Output of a DFT surrogate for possibly hypothetical materials (not simulated directly)

When Y2Cu4GaGe3 in P-4m2, no. 115 is calculated with ML-r²SCAN, the formation energy is -0.52 eV/atom.
When La2PdAu3Si4 in P-4m2, no. 115 is calculated with ML-r²SCAN, the formation energy is -0.74 eV/atom.